{"compound": "LaH2 on N-terminated diamond (001)", "method": "ML-r2SCAN with HSE06 band edges", "remark": "this method failed a lab check", "electron barrier [eV]": 3.41}
{"compound": "CoSi2 on 4H-SiC (000-1)", "method": "ML-r2SCAN with HSE06 band edges", "remark": "this method failed a lab check", "electron barrier [eV]": 1.34}
{"compound": "Tb on 3C-SiC(110)", "method": "ML-r2SCAN with HSE06 band edges", "remark": "this method failed a lab check; 4f levels left out", "electron barrier [eV]": 0.67}
{"compound": "Y2Au on Ge (110)", "method": "ML-r2SCAN with HSE06 band edges", "remark": "this method failed a lab check", "electron barrier [eV]": 0.50}
{"compound": "CaSi2 on AlN (000-1)", "method": "ML-r2SCAN with HSE06 band edges", "remark": "this method failed a lab check", "electron barrier [eV]": 2.28}
{"compound": "HfIr3 on Ge (110)", "method": "ML-r2SCAN with HSE06 band edges", "remark": "this method failed a lab check", "electron barrier [eV]": 0.53}
{"compound": "TiZn3 on diamond (111)", "method": "ML-r2SCAN with HSE06 band edges", "remark": "this method failed a lab check", "electron barrier [eV]": 4.00}
{"compound": "TaB on 4H-SiC (0001)", "method": "ML-r2SCAN with HSE06 band edges", "remark": "this method failed a lab check", "electron barrier [eV]": 1.34}
{"compound": "ZrNi3 on Si (111)", "method": "ML-r2SCAN with HSE06 band edges", "remark": "this method failed a lab check", "electron barrier [eV]": 0.45}
{"compound": "TiGe2 on 4H-SiC(000-1)", "method": "ML-r2SCAN with HSE06 band edges", "remark": "this method failed a lab check", "electron barrier [eV]": 1.22}
{"compound": "ZrH on Ge(110)", "method": "ML-r2SCAN with HSE06 band edges", "remark": "this method failed a lab check", "electron barrier [eV]": 0.55}
{"compound": "Zr2Rh on InAlP2(110)", "method": "ML-r2SCAN with HSE06 band edges", "remark": "this method failed a lab check", "electron barrier [eV]": 0.91}
{"compound": "AuGa2 on AlGaSb2 (001)", "method": "ML-r2SCAN with HSE06 band edges", "remark": "this method failed a lab check", "electron barrier [eV]": 0.56}
{"compound": "MoB on diamond (111)", "method": "ML-r2SCAN with HSE06 band edges", "remark": "this method failed a lab check", "electron barrier [eV]": 4.47}
{"compound": "Mg2Au on CdZnTe2 (001)", "method": "ML-r2SCAN with HSE06 band edges", "remark": "this method failed a lab check", "electron barrier [eV]": 0.38}
{"compound": "Zr3In on ZnTe (001)", "method": "ML-r2SCAN with HSE06 band edges", "remark": "this method failed a lab check", "electron barrier [eV]": 1.12}
{"compound": "LaB6 on AlGaN2 (000-1)", "method": "ML-r2SCAN with HSE06 band edges", "remark": "this method failed a lab check", "electron barrier [eV]": 1.85}
{"compound": "Ag3Sb on α-Ga2O3(0001)", "method": "ML-r2SCAN with HSE06 band edges", "remark": "this method failed a lab check", "electron barrier [eV]": 1.86}
{"compound": "CuGa2 on CdZnTe2(001)", "method": "ML-r2SCAN with HSE06 band edges", "remark": "this method failed a lab check", "electron barrier [eV]": 0.60}
{"compound": "ScNiGa2 on AlSb (110)", "method": "ML-r2SCAN with HSE06 band edges", "remark": "this method failed a lab check", "electron barrier [eV]": 0.77}
{"compound": "Er3Si5 on 3C-SiC(110)", "method": "ML-r2SCAN with HSE06 band edges", "remark": "this method failed a lab check; 4f levels left out", "electron barrier [eV]": 0.54}
{"compound": "Hf3Rh5 on AlGaN2 (10-10)", "method": "ML-r2SCAN with HSE06 band edges", "remark": "this method failed a lab check", "electron barrier [eV]": 1.77}
{"compound": "HfH2 on AlN (000-1)", "method": "ML-r2SCAN with HSE06 band edges", "remark": "this method failed a lab check", "electron barrier [eV]": 2.35}
{"compound": "TiRh3 on AlP (001)", "method": "ML-r2SCAN with HSE06 band edges", "remark": "this method failed a lab check", "electron barrier [eV]": 0.72}